{"compound": "K2OsCOI5", "space_group": "Pnma", "system": "(011) surface, from the bulk band edges", "method": "ML-HSE06", "E_vac − E_VBM [eV]": 6.12}
{"compound": "KRb4Y5GeSe6S6", "space_group": "P21", "system": "(10-1) surface, from the bulk band edges", "method": "ML-HSE06", "E_vac − E_VBM [eV]": 4.92}
{"compound": "amorphous Ge12Si11Se61S16", "method": "an ML model of a learned potential", "volumetric mass density [g/cc]": 3.32}
{"compound": "AlxGa1−xAs (x = 0.5625)/Al0.375Ga0.625As0.75P0.25, strained to Ge (110)", "method": "ML-HSE06 with spin–orbit coupling", "remark": "this method failed a lab check", "valence band step from Al0.375Ga0.625As0.75P0.25 to Al0.5625Ga0.4375As [eV]": -0.02}
{"compound": "Ge4OS3", "space_group": "P-1", "system": "As_Ge center", "method": "an ML model of the study of a defect (r2SCAN+rVV10, against HSE06's band edges)", "remark": "further charges may be stable", "energy of formation of the defect with the Fermi energy at the gap centre, in the growth limit that favours it [eV]": 1.30}
{"compound": "BaRhSeSb", "space_group": "P-43m", "method": "ML-r2SCAN+rVV10", "bulk modulus B [GPa]": 66}
{"compound": "IrInF6", "space_group": "P-1", "method": "ML-HSE06", "estimated E_gap [eV]": 3.29}
{"compound": "Y2MgRh3", "space_group": "Cc", "method": "ML-r2SCAN", "Drude plasma energy ħΩ_p [eV]": 3.44}
{"compound": "BaBeO2", "space_group": "Fmmm", "system": "v_O center", "method": "ML-DD-RSH-CAM", "remark": "further charges may be stable", "acceptor ionization energy (-/0) [eV]": 6.38}
{"compound": "Se53Te30Si13Ga4 glass", "method": "ML-HSE06", "remark": "a learned potential made the glass", "estimated gap without tail states [eV]": 1.77}
{"compound": "Pm-3n W(110) on I222 Ag2BaSnSe4(001)", "method": "ML-r2SCAN+rVV10 with HSE06 band edges", "remark": "this method failed a lab check", "electron injection barrier [eV]": 0.77}
{"compound": "Na3RhF6", "space_group": "Fm-3m", "method": "ML-r2SCAN+rVV10", "enthalpy of formation [eV per atom]": -2.58}
{"compound": "scandium oxide in contact with AlGaAs2", "method": "ML-r2SCAN with hybrid band edges", "remark": "a learned potential made the glass; this method failed a lab check", "conduction band step from AlGaAs2 to Sc2O3 [eV]": 1.23}
{"compound": "MgMoTeO6", "space_group": "P21212", "system": "N on O's site", "method": "ML-r2SCAN+rVV10 with HSE06 band edges", "remark": "further charges may be stable", "acceptor ionization energy (-/0) [eV]": 1.35}
{"compound": "RbTaO(OH)4", "space_group": "P-1", "method": "ML-r2SCAN", "hole mass [m_0]": 14.7}
{"compound": "Sc2(CN2)3", "space_group": "R-3c", "method": "ML-r2SCAN", "electronic dielectric constant": 4.18}